Rough figures, taken from calculations and perturbed at random.

Based on approximate r²SCAN+rVV10, the unrelaxed W_sep for monolayer ZrSe3 on TaN(100) (remark: the sheet didn't stay whole) is estimated at about 3.65 J/m^2.
The approximate PBE0 functional places the binding energy of the complex (positive = bound) for (La_Al–Zr_Al)••• formed from La_Al•• + Zr_Al• for Zr replacing Al adjacent to La replacing Al in sapphire (Al2O3) at about 0.1 eV.
The approximate DFT-r2SCAN functional places the upper limit on E_mig for 3D diffusion for Ge interstitial migration in ordered crystalline InGaZnO4 (4+ charge state) (remark: In r2SCAN a form with the displaced host atom further from the guest, or the host further rearranged, lies up to 0.9 eV below the lowest compact form) at 2.51 eV.
The table lists the approximate DFT-HSE06 [0 1 0] migration barrier for Mn interstitial migration in ordered crystalline InGaZnO4 (3+ charge state, unpaired electrons: 4) (remark: In r2SCAN a form with the displaced host atom further from the guest, or the host further rearranged, lies up to 0.1 eV below the lowest compact form) as 1.42 eV.
For a system consisting of PbSnO3/K0.5Ag0.5Ta0.75Nb0.25O3, pseudomorphic on PbSnO3(001), the approximate dielectric-dependent hybrid + spin-orbit coupling valence band offset (PbSnO3 relative to K0.5Ag0.5Ta0.75Nb0.25O3) is about 0.2 eV.
For the interstitial site energy at the interface, referenced to the main interface site for the Al0.25Ga0.75As/GaAs(001) heterojunction with an interfacial Cl interstitial (1.56·10¹⁴ at./cm²), the approximate DFT-r2SCAN value is 0.03 eV.
At the approximate DFT-HSE06 level, the partitioning energy (bulk In0.5Ga0.5As minus bulk InP) for the Se-on-As or Se-on-P substitutional defect at the interface of In0.5Ga0.5As on (001) InP (1.43·10¹⁴ at./cm²) is -0.1 eV.
In the approximate DFT-r2SCAN description of Sb interstitial migration in tetragonal SnO (1- charge state), the 2D migration barrier in the (0 0 1) plane is about 1.2 eV.
